{"compound": "cubic Zr₂VB₄Pd₄Pt₁₁", "space_group": "F-43m, no. 216", "method": "ML-DFT-r2SCAN", "imaginary part of the interband dielectric function at 1 eV": 39.0}
{"compound": "monoclinic Y₂CoGe", "space_group": "P2₁/m, no. 11", "method": "ML-DFT-r2SCAN", "imaginary part of the interband dielectric function at 1 eV": 29.2}
{"compound": "rhombohedral VNiO₂", "space_group": "R-3m, no. 166", "method": "ML-DFT-r2SCAN", "imaginary part of the interband dielectric function at 1 eV": 12.6}
{"compound": "tetragonal CaScAl₂", "space_group": "P4/mmm, no. 123", "method": "ML-DFT-r2SCAN", "imaginary part of the interband dielectric function at 1 eV": 13.9}
{"compound": "orthorhombic TlU₂Se₆", "space_group": "Immm, no. 71", "method": "ML-r2SCAN+rVV10", "imaginary part of the interband dielectric function at 1 eV": 6.7}
{"compound": "tetragonal Ru₁₅Sn₄Te", "space_group": "P4/mmm, no. 123", "method": "ML-DFT-r2SCAN", "imaginary part of the interband dielectric function at 1 eV": 52.2}
{"compound": "tetragonal BaYIn₄P₄", "space_group": "P4/mmm, no. 123", "method": "ML-DFT-r2SCAN", "imaginary part of the interband dielectric function at 1 eV": 9.3}
{"compound": "tetragonal ScMnRu₄Pt₂", "space_group": "P4/mmm, no. 123", "method": "ML-DFT-r2SCAN", "imaginary part of the interband dielectric function at 1 eV": 66}
{"compound": "cubic MgScCuNi₂Pt₂", "space_group": "F-43m, no. 216", "method": "ML-DFT-r2SCAN", "imaginary part of the interband dielectric function at 1 eV": 48.7}
{"compound": "Y3Rh4Ga7", "space_group": "C2/m", "method": "ML-DFT-r2SCAN", "imaginary part of the interband dielectric function at 1 eV": 43.9}
{"compound": "trigonal Y₂Rh₃In", "space_group": "P-3m1, no. 164", "method": "ML-DFT-r2SCAN", "imaginary part of the interband dielectric function at 1 eV": 42.6}
{"compound": "tetragonal Ca₂Pt₂In", "space_group": "P4/mbm, no. 127", "method": "ML-DFT-r2SCAN", "imaginary part of the interband dielectric function at 1 eV": 30.9}
{"compound": "monoclinic YMg₁₁Mn", "space_group": "C2/m, no. 12", "method": "ML-DFT-r2SCAN", "imaginary part of the interband dielectric function at 1 eV": 51.7}
{"compound": "cubic Zr₂Sc₂MnPd₂C", "space_group": "P-43m, no. 215", "method": "ML-DFT-r2SCAN", "imaginary part of the interband dielectric function at 1 eV": 28.8}
{"compound": "tetragonal Zr₄Zn₃Pd", "space_group": "P4/mmm, no. 123", "method": "ML-DFT-r2SCAN", "imaginary part of the interband dielectric function at 1 eV": 36.8}
{"compound": "SrOs2Sb2", "space_group": "I4/mmm", "method": "ML-DFT-r2SCAN", "imaginary part of the interband dielectric function at 1 eV": 14.1}
{"compound": "trigonal Ca₅Y₆Mn₄Ir₄Rh₆", "space_group": "P312, no. 149", "method": "ML-DFT-r2SCAN", "imaginary part of the interband dielectric function at 1 eV": 35.6}
{"compound": "tetragonal Zr₂NbAuN", "space_group": "P4/mmm, no. 123", "method": "ML-DFT-r2SCAN", "imaginary part of the interband dielectric function at 1 eV": 30.0}
{"compound": "Zn4GaFe7Ag", "space_group": "R-3m", "method": "ML-DFT-r2SCAN", "imaginary part of the interband dielectric function at 1 eV": 27.7}
{"compound": "tetragonal MoFe₃Mn₄", "space_group": "P4/mmm, no. 123", "method": "ML-DFT-r2SCAN", "imaginary part of the interband dielectric function at 1 eV": 46.2}
{"compound": "monoclinic Zr₆P₂N", "space_group": "C2/m, no. 12", "method": "ML-DFT-r2SCAN", "imaginary part of the interband dielectric function at 1 eV": 29.7}
{"compound": "hexagonal Ru₅Ge₃", "space_group": "P6₃/mcm, no. 193", "method": "ML-DFT-r2SCAN", "imaginary part of the interband dielectric function at 1 eV": 37.9}
{"compound": "monoclinic YZr₅N₄", "space_group": "C2/m, no. 12", "method": "ML-DFT-r2SCAN", "imaginary part of the interband dielectric function at 1 eV": 28.5}
{"compound": "orthorhombic Mo₃Au₃In₈", "space_group": "Immm, no. 71", "method": "ML-DFT-r2SCAN", "imaginary part of the interband dielectric function at 1 eV": 25.5}